Estimated by a model fitted to DFT

Compound  Symmetry  Case  Functional  Remark  Result
β-Si3N4  -  substitutional P on the Si site in the first coordination shell of interstitial Fe  estimated HSE06  shallow levels aren't counted  position of the +2/+1 level above the VBM 2.11 eV
α-quartz SiO2  -  Ga atom occupying a Si site paired with substitutional Sn on the Si sublattice  ML-predicted HSE06  shallow levels aren't counted  +1/0 ionization level above the VBM 0.16 eV
bulk hexagonal BN  -  O_N-Li_i pair  ML-estimated HSE06  shallow levels aren't counted  transition level above valence band (0/-1) 5.52 eV
crystalline InGaZnO4, with Ga and Zn ordered in rows  -  Sb on In's site next to interstitial H  ML-estimated HSE06  shallow levels aren't counted  transition level above valence band (+3/+1) 2.91 eV
bixbyite In2O3  Ia-3  Be_In-Cl_O pair  ML-HSE06  shallow levels aren't counted  E(+1/0) − E_VBM 0.66 eV
quartz-type GeO2  -  Fe on Ge's site next to interstitial Mn  ML-estimated HSE06  shallow levels aren't counted  +2/+1 ionization level above the VBM 1.21 eV
diamond cubic Si  -  1NN complex of substitutional Bi on the Si site with one Li atom in an interstitial position  ML-predicted HSE06  shallow levels aren't counted  transition level above valence band (+1/0) 0.94 eV
alpha-Al2O3  R-3c  empty Al lattice site as a nearest neighbour of Sb occupying one Al site  ML-HSE06  shallow levels aren't counted  ε(+3/+2) − E_V 0.06 eV